Estimates for ideal, clean interfaces

| crystal | functional | remark | work per unit area to separate the interface into two free surfaces [J/m²] |
|---|---|---|---|
| Pm-3m Ba3SnO(111) on Cmce Ga(100) | ML-estimated r2SCAN+rVV10 | - | 1.7 |
| Pm-3m TbHg(111) on R-3m MgAl2Se4(0001) | ML-estimated r2SCAN+rVV10 | this method failed a lab check: work of separation | 0.9 |